formula	theory	remark	metal gate effective work function [eV]
largely disordered Pb₃Mo on top of a-ZrO₂	ML-r²SCAN	a learned potential made the glass; this method failed a lab check	4.07
crystalline NbScC₂ on top of a-HfO₂	ML-r²SCAN	a learned potential made the glass; this method failed a lab check	4.36